These calculated values have been blurred a little, so none is exact.

With the approximate DFT-r2SCAN functional, the upper bound on the migration barrier (in all three dimensions) for diffusion of interstitial Au in ordered ferroelectric Hf0.5Zr0.5O2 (+3 charge state) (remark: r2SCAN's barrier changed by +0.33 eV from the smaller supercell to the larger, so it may not be converged in the cell's size) works out to 3.5 eV.
If you need the upper bound on the migration barrier (in all three dimensions) for the B–vacancy pair moving on the C sublattice in 4H-SiC (+1 charge state), approximate DFT-r2SCAN gives about 5.93 eV.
If approximate DFT-r2SCAN is used for the C–vacancy pair moving on the O sublattice in β-Ga2O3 (neutral), the resulting upper bound on the migration barrier (in all three dimensions) is 2.92 eV.
This section concerns diffusion of interstitial Ru in wurtzite GaN (+2 charge state) (remark: At the highest saddle the closed shell isn't the lowest electronic state; If the spin changes on the way, to 2 unpaired electrons, the barrier in r2SCAN could be as low as 2.25 eV; If the spin changes on the way, to 2 unpaired electrons, the barrier in HSE06 could be as low as 2.46 eV), whose upper bound on the migration barrier (in all three dimensions) in approximate DFT-r2SCAN is about 2.83 eV.
Within the approximate DFT-r2SCAN approximation, the upper bound on the migration barrier (in all three dimensions) for P migration by the interstitial mechanism in HfO2 (P21/c, monoclinic, charge -1) takes the value about 2.47 eV.
The table lists the approximate DFT-r2SCAN upper bound on the migration barrier (in all three dimensions) for Ge migration by the interstitial mechanism in La2O3 (P-3m1, hexagonal, charge +4) (remark: The lowest form's or the saddle's largest moves, in the smaller cell and then in HSE06, add up to over 0.8 Å, so HSE06's value is less sure) as 2.73 eV.
For diffusion of interstitial F in hexagonal La2O3 (-1 charge state), the approximate DFT-r2SCAN upper bound on the migration barrier (in all three dimensions) is 1.6 eV.
The short answer is that the approximate DFT-r2SCAN upper bound on the migration barrier (in all three dimensions) for the Sn–vacancy pair moving on the Ti sublattice in hcp Ti is about 0.59 eV.
Entry for the Sn–vacancy pair moving on the Ga sublattice in β-Ga2O3 (-2 charge state) (remark: r2SCAN's barrier changed by -0.33 eV from the smaller supercell to the larger, so it may not be converged in the cell's size): approximate DFT-r2SCAN upper bound on the migration barrier (within the (0 0 1) plane) = about 3.65 eV.
Approximate DFT-r2SCAN upper bound on the migration barrier (in all three dimensions) for Ta migration by the interstitial mechanism in HfSiO4 (I41/amd, zircon-type, charge +2, unpaired electrons: 1): 2.11 eV.
For the upper bound on the migration barrier (in all three dimensions) for diffusion of interstitial Sb in hexagonal La2O3 (-1 charge state), the approximate DFT-r2SCAN value is about 1.4 eV.
According to approximate DFT-r2SCAN, the upper bound on the migration barrier (within the (2 0 -1) plane) for diffusion of interstitial As in θ-Al2O3 (-1 charge state) equals about 2.84 eV.
